{"formula": "Ac₄AsP₃", "sg": "Pm3̄m, cubic", "case": "interstitial P, in the growth that favours it most", "xc": "ML-r2SCAN+rVV10 with HSE06 band edges", "remark": "further charges may be stable", "defect formation energy with EF halfway between the VBM and CBM [eV]": 1.57}
{"formula": "CuInMg₂S₄", "sg": "I4̄2m, tetragonal", "case": "Cu-site vacancy, in the growth that favours it most", "xc": "ML-r2SCAN with HSE06 band edges", "remark": "further charges may be stable", "defect formation energy with EF halfway between the VBM and CBM [eV]": 0.40}
{"formula": "WTe2", "sg": "P63/mmc", "case": "W vacancy, in the growth that favours it most", "xc": "ML-r2SCAN+rVV10 with HSE06 band edges", "remark": "further charges may be stable", "defect formation energy with EF halfway between the VBM and CBM [eV]": 2.69}
{"formula": "ErNaO₂", "sg": "C2/c, monoclinic", "case": "Au atom occupying a Na lattice site, in the growth that favours it most", "xc": "ML-r2SCAN with HSE06 band edges", "remark": "further charges may be stable", "defect formation energy with EF halfway between the VBM and CBM [eV]": 1.54}
{"formula": "NaPSr", "sg": "P6̄2m, hexagonal", "case": "interstitial P, in the growth that favours it most", "xc": "ML-r2SCAN with HSE06 band edges", "remark": "further charges may be stable", "defect formation energy with EF halfway between the VBM and CBM [eV]": 1.82}
{"formula": "AsCaCu", "sg": "P6₃/mmc, hexagonal", "case": "Mg atom occupying a Cu lattice site, in the growth that favours it most", "xc": "ML-r2SCAN with HSE06 band edges", "remark": "further charges may be stable", "defect formation energy with EF halfway between the VBM and CBM [eV]": 1.51}
{"formula": "Ag₂SSnTe₃Zn", "sg": "Cm, monoclinic", "case": "Te-site vacancy, in the growth that favours it most", "xc": "ML-r2SCAN+rVV10 with HSE06 band edges", "remark": "further charges may be stable", "defect formation energy with EF halfway between the VBM and CBM [eV]": 1.45}
{"formula": "Al2GeTe", "sg": "I-42d", "case": "Si on Al's site, in the growth that favours it most", "xc": "ML-r2SCAN+rVV10 with HSE06 band edges", "remark": "further charges may be stable", "defect formation energy with EF halfway between the VBM and CBM [eV]": 1.28}
{"formula": "AlBCu₂Se₄", "sg": "I4̄, tetragonal", "case": "vanadium atom occupying a Cu lattice site, in the growth that favours it most", "xc": "ML-r2SCAN with HSE06 band edges", "remark": "further charges may be stable", "defect formation energy with EF halfway between the VBM and CBM [eV]": 3.45}
{"formula": "zinc metatitanate", "sg": "R3̄, rhombohedral", "case": "Zn-site vacancy", "xc": "an ML model of the study of a defect (r2SCAN, against HSE06's band edges, with one trapped carrier's self-interaction removed)", "remark": "further charges may be stable", "defect formation energy at mid-gap under the most favorable growth conditions [eV]": 1.32}
{"formula": "Cu2CdGeS4", "sg": "I-42m", "case": "Ge vacancy, in the growth that favours it most", "xc": "ML-r2SCAN+rVV10 with HSE06 band edges", "remark": "further charges may be stable", "defect formation energy with EF halfway between the VBM and CBM [eV]": 3.60}
{"formula": "C₇H₅BrClNO₂", "sg": "P1, triclinic", "case": "N-site vacancy, in the growth that favours it most", "xc": "ML-r2SCAN with HSE06 band edges", "remark": "further charges may be stable", "defect formation energy with EF halfway between the VBM and CBM [eV]": 1.73}
{"formula": "AgCuInGaTe4", "sg": "I-4", "case": "Mg on Cu's site, in the growth that favours it most", "xc": "ML-r2SCAN+rVV10 with HSE06 band edges", "remark": "further charges may be stable", "defect formation energy with EF halfway between the VBM and CBM [eV]": 0.50}
{"formula": "NaInTe2", "sg": "Ibam", "case": "Br on Te's site, in the growth that favours it most", "xc": "ML-r2SCAN with HSE06 band edges", "remark": "further charges may be stable", "defect formation energy with EF halfway between the VBM and CBM [eV]": 0.56}
{"formula": "AsBaFMg", "sg": "P4/nmm, tetragonal", "case": "H interstitial, in the growth that favours it most", "xc": "ML-r2SCAN with HSE06 band edges", "remark": "further charges may be stable", "defect formation energy with EF halfway between the VBM and CBM [eV]": 1.61}
{"formula": "GaIn₃Sb₄", "sg": "P4̄3m, cubic", "case": "H interstitial", "xc": "an ML model of the study of a defect (r2SCAN+rVV10, against HSE06's band edges)", "remark": "further charges may be stable", "defect formation energy at mid-gap under the most favorable growth conditions [eV]": 1.73}
{"formula": "Ac₇Be₃LiO₁₈Ti₂", "sg": "Cc, monoclinic", "case": "Si atom occupying a Ti lattice site, in the growth that favours it most", "xc": "ML-r2SCAN with HSE06 band edges", "remark": "further charges may be stable", "defect formation energy with EF halfway between the VBM and CBM [eV]": 0.59}
{"formula": "SrMgO2", "sg": "Pnma", "case": "interstitial Mg, in the growth that favours it most", "xc": "ML-r2SCAN with HSE06 band edges", "remark": "further charges may be stable", "defect formation energy with EF halfway between the VBM and CBM [eV]": 1.66}
{"formula": "copper germanate", "sg": "Cmcm, orthorhombic", "case": "interstitial Cu, in the growth that favours it most", "xc": "ML-r2SCAN with HSE06 band edges", "remark": "further charges may be stable", "defect formation energy with EF halfway between the VBM and CBM [eV]": 2.17}
{"formula": "CaCeK₂O₄", "sg": "P2/m, monoclinic", "case": "Te atom occupying a Ce lattice site", "xc": "an ML model of the study of a defect (r2SCAN, against HSE06's band edges)", "remark": "further charges may be stable", "defect formation energy at mid-gap under the most favorable growth conditions [eV]": 1.61}
{"formula": "BeCd₃Se₄", "sg": "P4̄3m, cubic", "case": "N atom occupying a Se lattice site, in the growth that favours it most", "xc": "ML-r2SCAN+rVV10 with HSE06 band edges", "remark": "further charges may be stable", "defect formation energy with EF halfway between the VBM and CBM [eV]": 3.02}
{"formula": "BeCdGe₂P₄", "sg": "I4̄, tetragonal", "case": "O atom occupying a P lattice site, in the growth that favours it most", "xc": "ML-r2SCAN with HSE06 band edges", "remark": "further charges may be stable", "defect formation energy with EF halfway between the VBM and CBM [eV]": 3.10}
{"formula": "BaIn₂O₄", "sg": "P2₁/c, monoclinic", "case": "K atom occupying a Ba lattice site, in the growth that favours it most", "xc": "ML-r2SCAN with HSE06 band edges", "remark": "further charges may be stable", "defect formation energy with EF halfway between the VBM and CBM [eV]": 1.01}
{"formula": "Al₂N₄Sr₃", "sg": "C2/c, monoclinic", "case": "La atom occupying a Sr lattice site, in the growth that favours it most", "xc": "ML-r2SCAN with HSE06 band edges", "remark": "further charges may be stable", "defect formation energy with EF halfway between the VBM and CBM [eV]": -0.05}